Compound & Space group & Functional & Phonon free energy at 50 K [meV per atom] \\
\hline
SrFeSi2O6 & P21/c & ML-r²SCAN+U & 82.9 \\
Fe7CaRh2O12 & R32, No. 155 & ML-r²SCAN & 62.2 \\
BaIn3PtRh3O14 & Pc, No. 7 & ML-r²SCAN & 65.3 \\
Cu2ZnO4 & I41/amd, No. 141 & ML-r²SCAN & 68.6 \\
Sr3Al2P4 & Pnnm, No. 58 & ML-r²SCAN+rVV10 & 39.4 \\
Cs2KAcCl6 & Fm-3m, No. 225 & ML-r²SCAN+rVV10 & 16.8 \\
ScPdCl3F3 & Pnma & ML-r²SCAN & 41.3 \\
InTlO3 & Pnma, No. 62 & ML-r²SCAN & 52.7 \\
RbCr5S8 & C2/m, No. 12 & ML-r²SCAN & 44.0 \\
NiV2O6 (nickel(II) metavanadate) & C2/m, No. 12 & ML-r²SCAN+U & 76.0 \\
Zn2WTe4 & P-42m, No. 111 & ML-r²SCAN+rVV10 & 21.8 \\
Mn4V6N12S & I-43m, No. 217 & ML-r²SCAN & 76.8 \\
CeMnFeGe2 & R3m, No. 160 & ML-r²SCAN & 28.7 \\
Ca8VMo2N11 & Imm2 & ML-r²SCAN & 65.9 \\
In7Ag7SbRhSe18 & Pmma, No. 51 & ML-r²SCAN+rVV10 & 21.3 \\
C6H12N2S2 & P21/c, No. 14 & ML-r²SCAN+rVV10 & 208.4 \\
Sm2Sn2O7 (samarium stannate) & Fd-3m, No. 227 & ML-r²SCAN & 63.1 \\
GaCr(TlO3)2 & R-3, No. 148 & ML-r²SCAN+U & 59.9 \\
FeInO3 & R3c, No. 161 & ML-r²SCAN & 63.4 \\
Sr2CaS3 & Immm & ML-r²SCAN+rVV10 & 32.0 \\
Si14H24Br12PbN8Nb6 & P-1, No. 2 & ML-r²SCAN+rVV10 & 135.3 \\
Cu2(AsO4)I & P21/m & ML-r²SCAN & 58.8 \\
SrPt3In3 & Pmmn, No. 59 & ML-r²SCAN & 17.7 \\
ZnAl2S4 (zinc aluminum sulfide) & I-4, No. 82 & ML-r²SCAN+rVV10 & 50.1 \\